Machine-learning estimates, not calculations

crystal, method, remark, work of separation [J/m²]
I4/mmm TiAl3(112) on Pnma NdRhO3(100), ML-predicted r2SCAN+rVV10, this method failed a lab check: work of separation, 3.86
film of L12 VRh3(110) on cubic CoSi2(110), ML-predicted r2SCAN+rVV10, -, 4.92
Pnma Nb2C(100) on P63/mmc Zr(10-10), ML-predicted r2SCAN+rVV10, -, 5.15
film of orthorhombic FeAl6(001) on tetragonal MgH2(110), ML-predicted r2SCAN+rVV10, this method failed a lab check: work of separation, 0.91
film of zircon-type HfSiO4(100) on orthorhombic Ca3SiO(110), ML-predicted r2SCAN+rVV10, -, 1.09
film of cubic PtSn2(110) on rhombohedral LaCuO3(11-20), ML-predicted r2SCAN+rVV10, -, 1.8
film of cubic Na2S(111) on cubic AlP(111)B, ML-predicted r2SCAN+rVV10, -, 0.36
film of hexagonal Nb3S4(10-10) on cubic RbBr(100), ML-predicted r2SCAN+rVV10, this method failed a lab check: work of separation, 0.78
film of tetragonal WB(001) on orthorhombic AuSn4(110), ML-predicted r2SCAN+rVV10, -, 1.89
film of cubic KCl(100) on cubic SrTe(100), ML-predicted r2SCAN+rVV10, -, 0.25
In(101) coating on N-ended antiperovskite-type Ti3AlN(111), ML-predicted r2SCAN+rVV10, "this method has passed no lab check, and failed one on pairs that react", 1.52
film of hexagonal Ru(0001) on orthorhombic YFeO3(110), ML-predicted r2SCAN+rVV10, this method failed a lab check: work of separation, 1.7
P21/c Co2Al9(001) on F-43m AlP(100), ML-predicted r2SCAN+rVV10, this method failed a lab check: work of separation, 1.97
Cu3Au(111) coating on TiAl-ended antiperovskite-type Ti3AlC(111), ML-predicted r2SCAN+rVV10, "this method has passed no lab check, and failed one on pairs that react", 3.59
film of hexagonal Mg(0001) on rhombohedral MgB9N(0001), ML-predicted r2SCAN+rVV10, this method failed a lab check: work of separation, 1.38
film of trigonal Sb2Te(0001) on hexagonal TaB2(10-12), ML-predicted r2SCAN+rVV10, -, 1.51
I41/amd Zr9S2(001) on I4/mmm MoSi2(001), ML-predicted r2SCAN+rVV10, -, 4.12
Im-3m Mo(100) on P21/m V2O5(001), ML-predicted r2SCAN+rVV10, this method failed a lab check: work of separation, 2.94
film of tetragonal Zr2Ni(101) on marcasite-type OsSb2(010), ML-predicted r2SCAN+rVV10, this method failed a lab check: work of separation, 3.03
film of cubic TiN(100) on cubic ZrC(100), ML-predicted r2SCAN+rVV10, -, 1.4
film of tetragonal Zr2Si(101) on tetragonal FeNi(001), ML-predicted r2SCAN+rVV10, -, 3.4
film of orthorhombic Na2PtO2(011) on orthorhombic TlI(010), ML-predicted r2SCAN+rVV10, -, 0.64
Pnma SrRuO3(010) on Im-3m K(100), ML-predicted r2SCAN+rVV10, -, 1.98
film of hcp Os(0001) on delafossite PtCoO2(0001), ML-predicted r2SCAN+rVV10, -, 6.89